At the ML-r2SCAN with HSE06 band edges level, H_i in rhombohedral ZnCO3 (space group R-3c, rhombohedral) (remark: further charges may be stable) shows a (+1/0) defect level above the top of the valence band of 3.72 eV. At the ML-r2SCAN with HSE06 band edges level, Al on Zn's site in Zn2TeS (space group Cm) (remark: further charges may be stable) shows a (+1/0) defect level above the top of the valence band of 2.08 eV. At the ML-HSE06 hybrid DFT level, Zr_Y in orthorhombic YLuO3 (space group Pnma, orthorhombic) (remark: further charges may be stable) shows a (+1/0) defect level above the top of the valence band of 5.01 eV. At the ML-DD-RSH-CAM level, interstitial H in YCuO2 (space group P63/mmc) (remark: further charges may be stable) shows a (+1/0) defect level above the top of the valence band of 2.13 eV. At the ML-r2SCAN with HSE06 band edges level, Ta_Al in rhombohedral Al4C3 (space group R-3m, rhombohedral) (remark: further charges may be stable) shows a (+1/0) defect level above the top of the valence band of 2.01 eV. According to ML-r2SCAN+rVV10 with HSE06 band edges, Y on S's site in Ba3TiS5 (space group I4/mcm) (remark: further charges may be stable) has a (+1/0) defect level above the top of the valence band of 1.80 eV. At the ML-r2SCAN with HSE06 band edges level, N_O in tetragonal Na2HgO2 (space group I4/mmm, tetragonal) (remark: further charges may be stable) shows a (+1/0) defect level above the top of the valence band of 0.87 eV. According to ML-r2SCAN with HSE06 band edges, O on N's site in BaHfN2 (space group P4/nmm) (remark: further charges may be stable) has a (+1/0) defect level above the top of the valence band of 2.28 eV. According to ML-DD-RSH-CAM, Ti_Al in hexagonal BaAl(BO3)F2 (space group P-62c, hexagonal) (remark: further charges may be stable) has a (+1/0) defect level above the top of the valence band of 5.50 eV. According to ML-r2SCAN with HSE06 band edges, F_S in monoclinic YCuTeS (space group P2_1/c, monoclinic) (remark: further charges may be stable) has a (+1/0) defect level above the top of the valence band of 1.10 eV. At the ML-HSE06 hybrid DFT level, W_Ta in rhombohedral LiTaO3 (space group R3c, rhombohedral) (remark: further charges may be stable) shows a (+1/0) defect level above the top of the valence band of 4.14 eV. At the ML-HSE06 hybrid DFT level, Nd_Zn in spinel ZnAl2S4 (remark: further charges may be stable; 4f levels left out) shows a (+1/0) defect level above the top of the valence band of 3.18 eV. According to ML-HSE06 hybrid DFT, S_Bi in triclinic TiBi2PbSe6 (space group P-1, triclinic) (remark: further charges may be stable) has a (+1/0) defect level above the top of the valence band of 0.49 eV. According to ML-r2SCAN with HSE06 band edges, Sb_Ge in melilite-type Ba2MgGe2O7 (remark: further charges may be stable) has a (+1/0) defect level above the top of the valence band of 3.39 eV. At the ML-r2SCAN+rVV10 with HSE06 band edges level, Al_Mg in tetragonal ordered Mg0.5Cd0.25Zn0.25Se (space group I-42m, tetragonal) (remark: further charges may be stable) shows a (+1/0) defect level above the top of the valence band of 2.69 eV. At the ML-HSE06 hybrid DFT level, Ge_P in monoclinic BaPt2P3 (space group P2_1/c, monoclinic) (remark: further charges may be stable) shows a (+1/0) defect level above the top of the valence band of 0.06 eV. According to ML-r2SCAN with HSE06 band edges, As_Sn in tetragonal SnO2 (space group P4_2/mnm, tetragonal) (remark: further charges may be stable) has a (+1/0) defect level above the top of the valence band of 2.75 eV. At the ML-r2SCAN with HSE06 band edges level, V_O in rhombohedral Sr3TeO6 (space group R-3, rhombohedral) (remark: further charges may be stable) shows a (+1/0) defect level above the top of the valence band of 2.34 eV. At the ML-HSE06 hybrid DFT level, Zn_Ag in tetragonal AgZn2CoTe4 (space group I-42m, tetragonal) (remark: further charges may be stable) shows a (+1/0) defect level above the top of the valence band of 1.04 eV. According to ML-r2SCAN+rVV10 with HSE06 band edges, Hg_i in rhombohedral K4HgAs2 (space group R-3m, rhombohedral) (remark: further charges may be stable) has a (+1/0) defect level above the top of the valence band of 0.72 eV. At the ML-HSE06 hybrid DFT level, Sn on In's site in InGaN2 (space group Pmc21) (remark: further charges may be stable) shows a (+1/0) defect level above the top of the valence band of 1.56 eV. According to ML-HSE06 hybrid DFT, F on O's site in YHfONTe (space group P-3m1) (remark: further charges may be stable) has a (+1/0) defect level above the top of the valence band of 0.80 eV. At the ML-HSE06 hybrid DFT level, Hf_i in monoclinic EuHfF7 (space group P2_1/m, monoclinic) (remark: further charges may be stable) shows a (+1/0) defect level above the top of the valence band of 5.20 eV. According to ML-r2SCAN with HSE06 band edges, interstitial H in MgSe2O5 (space group Pbcn) (remark: further charges may be stable) has a (+1/0) defect level above the top of the valence band of 2.48 eV. At the ML-HSE06 hybrid DFT level, S on As's site in CaMg2As2 (space group P-3m1) (remark: further charges may be stable) shows a (+1/0) defect level above the top of the valence band of 1.93 eV. According to ML-HSE06 hybrid DFT, H_i in rhombohedral CdIn4As4S (space group R3m, rhombohedral) (remark: further charges may be stable) has a (+1/0) defect level above the top of the valence band of 0.48 eV. At the ML-r2SCAN+rVV10 with HSE06 band edges level, Zn on Cu's site in CuCdYTe3 (space group Cm) (remark: further charges may be stable) shows a (+1/0) defect level above the top of the valence band of 1.34 eV. According to ML-HSE06 hybrid DFT, Cl_O in trigonal Ba5GdAgSn3O10 (space group P3m1, trigonal) (remark: further charges may be stable) has a (+1/0) defect level above the top of the valence band of 1.98 eV. According to ML-r2SCAN+rVV10 with HSE06 band edges, Ga_Mg in rhombohedral ordered Mg0.5Zn0.5Te (space group R3m, rhombohedral) (remark: further charges may be stable) has a (+1/0) defect level above the top of the valence band of 2.06 eV. At the ML-r2SCAN with HSE06 band edges level, Zn_C in orthorhombic SrSi6C8 (space group Imm2, orthorhombic) (remark: further charges may be stable) shows a (+1/0) defect level above the top of the valence band of 1.20 eV. At the ML-HSE06 hybrid DFT level, H_i in triclinic In2O(PO4) (space group P-1, triclinic) (remark: further charges may be stable) shows a (+1/0) defect level above the top of the valence band of 3.15 eV. According to ML-r2SCAN with HSE06 band edges, Se_As in triclinic FeSi4As4 (space group P1, triclinic) (remark: further charges may be stable) has a (+1/0) defect level above the top of the valence band of 1.69 eV.